Approximate values from a learned model for known or invented materials (not simulated directly).

When Cs4Hg2O (C2/m, no. 12) is calculated with ML-r²SCAN, the wavelength of the reflectance dip is 508 nm. We ran ML-r2SCAN, against HSE06's band edges on H in an interstitial position in CaMoO4 (P2/c, no. 13) and found that its deepest defect level measured from the nearest band edge is 0.9 eV. When LaSeCl (P-6m2) is calculated with ML-r2SCAN shifted to the HSE06 gap, the index of refraction at 589 nm for light polarized perpendicular to the c-axis is 2.6. We ran ML-r²SCAN on Zr21TiAl21Ni14 (I4_1/a, no. 88) (remark: probably metallic, and in good metals electrons carry most of the heat) and found that its minimal lattice thermal conductivity (k_min) is 1.1 W/m-K. When RbNa2VS4 (Ama2) is calculated with ML-r2SCAN + SOC, the r2SCAN gap with SOC is 1.7 eV. We ran ML-r²SCAN on a neutral C vacancy in ScHf2V3Zn3C3 (P1, no. 1) and found that its vacancy-induced Δμ_tot is 0.03 μB. When Ba2Co3F10 (C2/m, no. 12) is calculated with ML-r2SCAN+U, the valence-band separation Ev1 − Ev2 within the VBM spin channel is 0.01 eV. We ran ML-r²SCAN on Al6IrHg (Pm-3) and found that its reflectivity at 550 nm is 59 %. When FeCo(SO4)2 (C2/m, no. 12) is calculated with ML-r2SCAN+U shifted to the HSE06 gap, the birefringence Δn at long wavelengths is 0.027. We ran ML-r²SCAN on BaScZn4 (P6/mmm, no. 191) and found that its density of states at the Fermi level is 0.57 per eV per atom. We ran ML-r²SCAN on NiPd6Cu (P4/mmm) and found that its spin polarization of the density of states at the Fermi level is -53 %. When TiV2MoO6 (R3) is calculated with ML-r2SCAN+U and HSE06, the highest thickness-shear piezoelectric coupling K² is 9 %. We ran ML-r²SCAN on the (100) CeNiGa surface (P2_1/c, no. 14) and found that its mean in-plane tensile surface stress is 1.1 N/m. We ran ML-r²SCAN on Hf3ZnAl2 (P4/mmm) and found that its −ε1/ε2 at 633 nm is 0.1. When the (001) surface of BiYS2 (C2/m) is calculated with ML-r2SCAN+rVV10, the mean in-plane tensile surface stress is 0.2 N/m. When Cd2Ga2Se5 (P2_1, no. 4) is calculated with ML-r2SCAN+rVV10, the m*h,∥c is 1.4 mₑ.